Output of a DFT surrogate (not first-principles results):

1. Mn$_{3}$CrPbF$_{12}$ (space group P2$_{1}$/c): ML-r2SCAN+U mean sound speed 2.65 km/s
2. Cs2P2HBr (space group R3m): an ML model of an independent-particle absorption spectrum (r2SCAN+rVV10, shifted to HSE06's gap) refractive index at 589 nm 2.06
3. monoclinic NbTe$_{2}$(10$\bar{1}$) on monoclinic ZnSiO$_{3}$(100): ML-r2SCAN+rVV10 with HSE06 band edges (remark: this method failed a lab check) hole barrier 2.34 eV
4. melt-quenched amorphous HfO$_{2}$–ZnO–SiO$_{2}$ (75 mol% HfO$_{2}$, 23 mol% ZnO, 2 mol% SiO$_{2}$): ML-r2SCAN+rVV10 (remark: a learned potential made the glass) mean coordination of the cations 5.91
5. Pd$_{6}$Ag$_{5}$Sn (space group P4/mmm): ML-r2SCAN reflectance (450 nm) 53.0 %
6. Ba2CeAg2Se5 (space group C2/m): ML-r2SCAN + SOC r2SCAN gap with the coupling 0.35 eV
7. AgCaIn$_{2}$Sn$_{2}$ (space group P$\bar{3}$m1): ML-r2SCAN longitudinal sound speed 3.12 km/s
8. La5Mg3TaTi6Ag9 (space group R-3m): ML-r2SCAN formation energy with spin-orbit coupling -0.04 eV/atom
9. diaboleite (Pb2Cu(OH)4Cl2): ML-r2SCAN+U distance to the next conduction band of its spin 1.13 eV
10. Pd5Ag2P (space group I4/mmm): ML-r2SCAN elastic constant (C11) 203 GPa
11. AcPdH3 (space group Pm-3m): ML-r2SCAN interband ε2 (0.5 eV) 17.3
12. K$_{2}$CdCl$_{4}$ (space group P2$_{1}$): ML-r2SCAN r2SCAN gap without the coupling 4.42 eV
13. Mg$_{3}$Ta$_{4}$Mn$_{3}$W$_{2}$ (space group Immm): ML-r2SCAN rms Fermi velocity 2.93 ×10⁵ m/s
14. LaNbGe (space group I4/mmm): ML-r2SCAN volume 23.8 Å³ per atom
15. YPd$_{2}$Rh (space group Cmcm): ML-r2SCAN resistivity times mean free path 13.5 ×10⁻¹⁶ Ω m²
16. Al$_{2}$V$_{2}$NiB$_{7}$ (space group Pm): ML-r2SCAN states at Fermi level 0.250 per eV per atom